Machine-learning estimates, not calculations

Q: What does ML-predicted r2SCAN+rVV10 give for hexagonal TaSi2(10-11) grown on orthorhombic ZrSi(010)?
A: The work of separation (WoS) is 2.88 J/m^2.

Task: estimate the ML-predicted r2SCAN+rVV10 result for cubic Fe(100) grown on hexagonal Nb2AlC(10-10).
Answer: work of separation (WoS) 2.83 J/m^2

Task: estimate the ML-predicted r2SCAN+rVV10 result for trigonal ZrTe2(0001) grown on cubic Pd3Sn(110).
Answer: work of separation (WoS) 1.44 J/m^2

Q: What does ML-predicted r2SCAN+rVV10 give for cubic ThN(111) grown on trigonal La2O2Se(01-11) (remark: this method failed a lab check: work of separation)?
A: The work of separation (WoS) is 1.3 J/m^2.

Q: What does ML-predicted r2SCAN+rVV10 give for hexagonal Co(0001) grown on tetragonal AgTcO4(112) (remark: this method failed a lab check: work of separation)?
A: The work of separation (WoS) is 1.67 J/m^2.

Task: estimate the ML-predicted r2SCAN+rVV10 result for tetragonal Mo3B2(110) grown on hexagonal MoS2(0001) (remark: this method failed a lab check: work of separation).
Answer: work of separation (WoS) 1.67 J/m^2

Q: What does ML-predicted r2SCAN+rVV10 give for hexagonal Zr(0001) grown on antifluorite K2Te(110) (remark: this method failed a lab check: work of separation)?
A: The work of separation (WoS) is 0.92 J/m^2.

Q: What does ML-predicted r2SCAN+rVV10 give for body-centered cubic Ta(110) grown on cubic PbSe(111) (remark: this method failed a lab check: work of separation)?
A: The work of separation (WoS) is 2.55 J/m^2.

Task: estimate the ML-predicted r2SCAN+rVV10 result for tetragonal TiSb2(112) grown on cubic ScPt3(111).
Answer: work of separation (WoS) 2.86 J/m^2

Q: What does ML-predicted r2SCAN+rVV10 give for Sb(0001) on CaZrO3(001) (orthorhombic perovskite structure) (remark: this method failed a lab check: a work of adhesion's change between two substrates)?
A: The interfacial cleavage energy is 0.36 J/m^2.

Q: What does ML-predicted r2SCAN+rVV10 give for face-centered cubic Pd(110) grown on orthorhombic Ca3GeO(121) (remark: this method failed a lab check: work of separation)?
A: The work of separation (WoS) is 2.9 J/m^2.

Task: estimate the ML-predicted r2SCAN+rVV10 result for trigonal MgBr2(0001) grown on CaFe2O4-type SrY2O4(100).
Answer: work of separation (WoS) 0.29 J/m^2